# A fitted model's guesses (not calculations)

an ML model of the study of a defect (r2SCAN+rVV10, against HSE06's band edges) run on S3Sb4Te3 (Pmc21, orthorhombic), P_Te center (remark: further charges may be stable) finished: defect formation energy at mid-gap under the most favorable growth conditions = 0.5 eV
ML-r2SCAN with HSE06 band edges run on B2Cu2S3Se (C2, monoclinic), Se_B center, in the growth that favours it most (remark: further charges may be stable) finished: formation energy for EF in the middle of the band gap = 3.7 eV
ML-r2SCAN with HSE06 band edges run on Al4P5Y (Imm2, orthorhombic), Al_i center, in the growth that favours it most (remark: further charges may be stable) finished: formation energy for EF in the middle of the band gap = 1.0 eV
ML-r2SCAN+rVV10 with HSE06 band edges run on CaCdTe4 (P4/nbm, tetragonal), H_i center, in the growth that favours it most (remark: further charges may be stable) finished: formation energy for EF in the middle of the band gap = 1.6 eV
ML-r2SCAN with HSE06 band edges run on BaGa3LaO7 (I41/a, tetragonal), Bi_O center, in the growth that favours it most (remark: further charges may be stable) finished: formation energy for EF in the middle of the band gap = 2.7 eV
ML-r2SCAN+rVV10 with HSE06 band edges run on AgTeTl (Pnma, orthorhombic), H_i center, in the growth that favours it most (remark: further charges may be stable) finished: formation energy for EF in the middle of the band gap = 1.6 eV
ML-r2SCAN with HSE06 band edges run on Al7GaN8 (Cm, monoclinic), N_i center, in the growth that favours it most (remark: further charges may be stable) finished: formation energy for EF in the middle of the band gap = 5.9 eV
an ML model of the study of a defect (r2SCAN+rVV10, against HSE06's band edges) run on InAs (indium arsenide) (F-43m, cubic), Mn_In center (remark: further charges may be stable) finished: defect formation energy at mid-gap under the most favorable growth conditions = 0.8 eV